{"compound": "crystalline WY gate electrode on a-Al2O3", "method": "ML-r²SCAN", "remark": "a learned potential made the glass; this method failed a lab check", "Φm,eff [eV]": 3.36}